Properties predicted by machine learning (not calculations).

- tetragonal Ge$_2$Pd$_7$Y$_3$ (space group I4/mmm, tetragonal), neutral $\mathrm{Va_{Ge}}$, Ge-rich: ML-r²SCAN ΔE$_f$ 1.7 eV
- La(111)/V$_2$C(111) (ζ-Fe2N type): ML-r2SCAN+rVV10 (remark: this method failed a lab check) ideal work of separation 2.9 J m⁻²
- trigonal Ge$_4$In$_5$La$_3$Si$_6$ (space group P312, trigonal), interchange of one In atom and one Si atom, charge: 0: ML-r²SCAN formation energy of a close antisite pair 0.4 eV
- hexagonal Hf$_3$ReY$_2$ (space group P6$_3$/mmc, hexagonal): ML-r²SCAN formation energy from the elements -0.1 eV atom⁻¹
- Ni$_2$Si(001) [Pnma]/Sr$_2$ZnN$_2$(110) [I4/mmm] interface: ML-r2SCAN+rVV10 (remark: this method failed a lab check) ideal work of separation 2.2 J m⁻²
- Ba12La4As3P9 (space group R3c): ML-r2SCAN+rVV10 elastic shear modulus 21 GPa
- hexagonal Mg$_3$S$_5$Zr$_2$(11$\bar{2}$3) surface (space group P6$_3$/mmc, hexagonal): ML-r2SCAN+rVV10 work function Φ 3.4 eV
- GaInP2 (space group P-4m2), (112) surface: ML-r2SCAN+rVV10 ionization potential 5.5 eV
- monoclinic AuGeNbO$_5$ (space group P2$_1$/c, monoclinic): ML-HSE predicted E$_g$ 2.5 eV
- monoclinic Cl$_8$K$_2$Pb(31$\bar{1}$) surface (space group C2/m, monoclinic): ML-r2SCAN+rVV10 ionization potential 7.6 eV
- orthorhombic Al$_2$MgSe$_4$ (space group Cccm, orthorhombic): ML-r2SCAN+rVV10 hole effective mass m$_p$* 1.0 m_0
- Tl(0001) on BaF2(111) (fluorite structure): ML-r2SCAN+rVV10 with HSE06 band edges electron injection barrier 3.0 eV
- monoclinic Bi$_2$O$_4$Pb (space group C2, monoclinic): ML-HSE predicted E$_g$ 2.6 eV
- Bi(0001)/Y$_2$SiO$_5$($\bar{1}$11) (X2 oxyorthosilicate type): ML-r2SCAN+rVV10 with HSE06 band edges electron injection barrier 3.3 eV
- cubic FeTc$_3$(210) surface (space group Pm$\bar{3}$n, cubic): ML-GGA-PBEsol work function Φ 4.7 eV
- Zr2Pd on GaN(0001): ML-r²SCAN specific interface energy γ$_i$ -0.6 J m⁻²
- BaCu6Ga2 (space group P4/mmm): ML-r²SCAN plasma frequency 5.2 eV
- cubic ordered ZnTe$_{0.25}$Se$_{0.75}$ (space group P$\bar{4}$3m, cubic), $\mathrm{Gd_{Zn}}$: ML-r2SCAN+rVV10 with HSE06 band edges (remark: further charges may be stable; 4f levels left out) (1+/0) defect level above the top of the valence band 2.1 eV
- monoclinic AlBaGaLi$_2$N$_2$O$_2$ (space group C2/c, monoclinic): ML-HSE electronic dielectric constant 4.1
- orthorhombic Eu$_3$GdO$_{16}$V$_4$(130) surface (space group C222, orthorhombic): ML-r²SCAN ionization potential 7.1 eV
- R-3m KHoS2(0001) on P-3m1 Ba5Nb4O15(0001): ML-r2SCAN+rVV10 with HSE06 band edges (remark: 4f levels left out) VBO (KHoS$_2$ − Ba$_5$Nb$_4$O$_{15}$) 2.2 eV
- tetragonal MgW(001) surface (space group P4/nmm, tetragonal): ML-RPBE H adsorption energy (RPBE) -0.1 eV
- tetragonal Cu$_3$S$_4$Si(001) surface (space group I$\bar{4}$2m, tetragonal): ML-r²SCAN work function Φ 5.7 eV
- orthorhombic Ag$_6$Pd(001) surface (space group Cmcm, orthorhombic): ML-r²SCAN work function Φ 4.4 eV